Approximate values from a learned model for materials that may not exist (not calculations).

Within ML-r²SCAN+rVV10, the (131) surface of Ga3SnTe4 (C2/m) is found to have an ionization potential (IP) of 5.01 eV.
Within ML-r²SCAN, a PtMnY2O6(010) slab (P21/c) is found to have an ionization potential (IP) of 5.02 eV.
a CdMg7Ca14AsN14(010) slab (P-1) was studied in ML-r²SCAN, where its ionization potential (IP) equals 2.94 eV.
Within ML-r²SCAN+rVV10, the (001) surface of HgMgTeI (Pmma) is found to have an ionization potential (IP) of 5.61 eV.
a NiSrF5(101) slab (C2/c) was studied in ML-r²SCAN+U, where its ionization potential (IP) equals 7.90 eV.
a Ruddlesden–Popper Hf2Ba3S7(102) slab (I4/mmm) was studied in ML-r²SCAN, where its ionization potential (IP) equals 4.91 eV.
Within ML-r²SCAN, the (0001) surface of GdHO (R-3m) is found to have an ionization potential (IP) of 5.77 eV.
The (30-1) surface of Hg2Zn3Se5 (C2) was studied in ML-r²SCAN, where its ionization potential (IP) equals 5.80 eV.
a Te2Se4(010) slab (P-1) was studied in ML-r²SCAN+rVV10, where its ionization potential (IP) equals 5.27 eV.
Within ML-r²SCAN+U, the (130) surface of SrMnO3 (Cmcm) is found to have an ionization potential (IP) of 4.18 eV.
Within ML-r²SCAN, the (010) surface of NiWO4 (Cmmm) is found to have an ionization potential (IP) of 6.68 eV.
Within ML-r²SCAN+rVV10, a CsSb3S5(11-1) slab (P21/c) is found to have an ionization potential (IP) of 4.91 eV.
a CdBe2Te2S(001) slab (Pmm2) was studied in ML-r²SCAN, where its ionization potential (IP) equals 5.35 eV.
Within ML-r²SCAN, the (001) surface of Al2Tl4As3P3 (P21/m) is found to have an ionization potential (IP) of 4.07 eV.
an AcFrPo2(11-23) slab (R-3m) was studied in ML-r²SCAN+rVV10, where its ionization potential (IP) equals 4.24 eV.
a Cr3ZnSr4O12(20-21) slab (P-6) was studied in ML-r²SCAN+U+rVV10, where its ionization potential (IP) equals 4.81 eV.